Calculated results with some random noise added

We ran approximate HSE06 on Nb on Zr's site next to a vacancy of O in m-ZrO2 and found that its fixed-charge binding energy (q = 0) is 0.95 eV.
We ran approximate HSE06 on Hf on Si's site next to interstitial O in α-quartz SiO2 and found that its E_B (neutral) is 0.48 eV.
When one H atom in an interstitial position in the first coordination shell of substitutional Ti on the In site in bixbyite In2O3 is calculated with approximate HSE06, the pair binding energy at total charge +2 is -0.48 eV.
When the N monovacancy in the first coordination shell of Ge substituting for Al in wurtzite AlN is calculated with approximate HSE06, the binding energy at E_F = mid-gap is -0.29 eV.